Machine-learning estimates for known or invented materials.

We ran ML-r2SCAN on the (211) surface of tetragonal Hf3Sn2 [P4/mbm, no. 127] and found that its surface energy per unit area is 1.46 J/m².

When amorphous Ge33Sb10Ga13Se36Te8 is calculated with an ML model of a learned potential, the density is 4.98 g/cc.

When orthorhombic Ho4PtSi3 [Pmm2, no. 25] is calculated with ML-r2SCAN, the room-temperature resistivity is 54 μΩ-cm.

We ran ML-r2SCAN on the (001) surface of Co2O3 [C2/m] (from the bulk band edges) and found that its ionization energy is 6.96 eV.

We ran ML-r2SCAN with HSE06 band edges on Ni2B on top of GaAs(100) (remark: this method failed a lab check) and found that its Ec − EF at the interface is 0.70 eV.

When Nb4N5 on diamond(110) is calculated with ML-r2SCAN, the γ_int is 4.38 J/m².

When the NiSi(001)/GdTaO4(001) interface, lattice match 2 is calculated with ML-r2SCAN+rVV10 (remark: this method failed a lab check), the interfacial work of separation is 1.36 J/m².

We ran ML-r2SCAN on YZr2Rh [C2/m] and found that its bulk elastic modulus is 86 GPa.

We ran ML-r2SCAN on orthorhombic Ni2Sb [Fmmm, no. 69] and found that its αV/3 at room temperature is 15.8 10⁻⁶/K.

We ran ML-r2SCAN on the (01-18) surface of rhombohedral Bi4Se [R-3m, no. 166] and found that its vacuum work function is 4.08 eV.

When the CaTiO3/Ba0.5Pb0.5Hf0.25Ge0.75O3 heterojunction, pseudomorphic on PrScO3(001) is calculated with an ML model of a dielectric-dependent hybrid + spin-orbit coupling (remark: this method failed a lab check), the ΔEc (Ba0.5Pb0.5Hf0.25Ge0.75O3 relative to CaTiO3) is -0.11 eV.

When the (10-11) surface of rhombohedral aluminum orthoborate [R-3c, no. 167] (from the bulk band edges) is calculated with ML-r2SCAN, the ionization energy is 8.94 eV.

We ran an ML model of a dielectric-dependent hybrid + spin-orbit coupling on the SrZrO3/Sr0.5Ba0.5ZrO3 heterojunction, pseudomorphic on GdScO3(001) (remark: this method failed a lab check) and found that its ΔEc (Ba0.5Sr0.5ZrO3 relative to SrZrO3) is -0.36 eV.

We ran ML-r2SCAN+rVV10 with HSE06 band edges on Ba2SnO4(001) contacted by CoSi2(111) (remark: this method failed a lab check) and found that its Ec − EF at the interface is 0.89 eV.

We ran ML-r2SCAN on tetragonal BaMgRuSb2 [P4/mmm, no. 123] and found that its bare plasma frequency ωpl is 3.18 eV.

When TcCl3 in bilayer form is calculated with ML-r2SCAN+rVV10 (remark: this method failed a lab check), the work of adhesion is 0.226 J/m².